Ge1 Nd1 Ru1 (No. 129); ML-DFT-r2SCAN; reflectance dip wavelength 496 nm
sodium aluminum hexafluoride (No. 33), at T = 300 K; ML-DFT-r2SCAN; percentage contribution of tunneling to thermal conductivity 42.6
R-3m Ba3P2O8(01-15)/P63/mmc MoSe2(0001) heterojunction; ML-r2SCAN+rVV10 with HSE06 band edges; electron barrier from MoSe2 into Ba3P2O8 3.71 eV
Ca2 Nb1 O6 Y1 (No. 8); ML-DFT-HSE06; estimated direct band gap with SOC 5.12 eV